Output of a DFT surrogate for real and hypothetical materials:

1. VN contact on GaSb(110): ML-r2SCAN with HSE06 band edges (remark: this method failed a lab check) electron barrier 0.48 eV
2. YGa contact on AlP(001): ML-r2SCAN with HSE06 band edges (remark: this method failed a lab check) electron barrier 0.30 eV
3. NiAs contact on AlGaN2(000-1): ML-r2SCAN with HSE06 band edges (remark: this method failed a lab check) electron barrier 2.30 eV
4. CuAl2 on β-Ga2O3(-201): ML-r2SCAN with HSE06 band edges (remark: this method failed a lab check) electron barrier -0.39 eV
5. YGa2 contact on AlGaSb2(001): ML-r2SCAN with HSE06 band edges (remark: this method failed a lab check) electron barrier 0.33 eV
6. AuSn on AlGaN2(10-10): ML-r2SCAN with HSE06 band edges (remark: this method failed a lab check) electron barrier 1.88 eV
7. ZrPd3 contact on c-BN(001): ML-r2SCAN with HSE06 band edges (remark: this method failed a lab check) electron barrier 3.41 eV
8. TiSe contact on Ge(110): ML-r2SCAN with HSE06 band edges (remark: this method failed a lab check) electron barrier 0.63 eV